All values below are estimates from a machine-learned model of what the named method would give, not calculations or measurements. Some random noise has been added.

ML-estimated r2SCAN predicts the dopant segregation energy for the Pt2Ge/Si(111) heterointerface hosting one Nb atom in an interstitial position (remark: an idealized interface) to be -1.72 eV.
Question: For the nearest-neighbour pair of the As_Ge substitutional defect and an interstitial Ag atom in Ge, what is the pairing energy (isolated neutral defects minus neutral pair, positive if bound) in ML-estimated HSE06? Answer: 0.6 eV.
With exchange and correlation described by ML-estimated r2SCAN+rVV10, the work of separation for the Ag(111)/TiN(110) (rock salt structure) junction incorporating 0.90 ML of C (remark: this method has passed no lab check, and failed one on pairs that react) is about 1.0 J/m2.
If ML-estimated HSE06 is used for interstitial F adjacent to one Hf atom in an interstitial position in Ge, the resulting pair dissociation energy (energy needed to split the neutral pair into isolated neutral defects) is about 1.7 eV.
This section concerns a pair of adjacent defects in InP (F-43m) comprising an interstitial Hf atom and Re occupying one In site, whose pair binding energy (neutral charge states, negative if unbound) in ML-estimated HSE06 is 1.09 eV.
When the In(101)/N-ended TaN(0001) (tungsten carbide structure) junction incorporating 9.0 atoms/nm² of P (remark: not checked against measurements) is treated with ML-estimated r2SCAN, the relaxed work of separation is about 0.7 J/m².
Evaluating the film-substrate work of separation (including relaxation, with the impurity remaining on the surface where it is more stable) for the Cr(110)/YOF(0001) (rhombohedral oxyfluoride structure) junction incorporating 3.0 atoms/nm² of F (remark: this method failed a lab check: a work of adhesion's change between two substrates) with ML-estimated r2SCAN+rVV10 gives 0.5 J/m².
We consider the 1NN complex of the Au interstitial with Mg on the W sublattice in WS2 (P63/mmc), for which the ML-estimated HSE06 complex binding energy (sum of the two neutral formation energies minus that of the neutral pair) is 1.6 eV.
Based on ML-estimated HSE06, the binding energy (energy released when two neutral defects form a neutral pair) for the defect formed when a single In vacancy captures a single Mn interstitial in InP (F-43m) is estimated at about 4.54 eV.
